ML estimates for possibly hypothetical materials (not simulated directly).

crystal & space group & system & functional & defect formation energy [eV] \\
\hline
Ca$_8$Cd$_7$Sb$_6$Se$_6$ & Cm, #8 & neutral vacancy on the Se sublattice (VSe), Se-rich & ML-r2SCAN & 4.7 \\
MgTlAlTe4 & I-4 & neutral Te vacancy, Te-rich & ML-r2SCAN+rVV10 & 1.7 \\
Sc4Ru3Au & P4/mmm & neutral Au vacancy, Au-rich & ML-r2SCAN & 1.9 \\
Tl$_4$Ta$_2$S$_{11}$ & P$\bar{1}$, #2 & neutral vacancy on the Ta sublattice (VTa), Ta-rich & ML-r2SCAN+rVV10 & 5.3 \\
MgSbCd$_2$ & I4/mmm, #139 & neutral vacancy on the Mg sublattice (VMg), Mg-rich & ML-r2SCAN & 0.2 \\
HfIn$_7$N$_8$ & Fm$\bar{3}$m, #225 & neutral vacancy on the In sublattice (VIn), In-rich & ML-r2SCAN & -0.1 \\
Cr$_4$C$_3$N & Pm$\bar{3}$m, #221 & neutral vacancy on the N sublattice (VN), N-rich & ML-r2SCAN & 0.9 \\
Ti$_4$AlSb$_3$S$_{11}$ & Pnma, #62 & neutral vacancy on the Al sublattice (VAl), Al-rich & ML-r2SCAN & 3.0 \\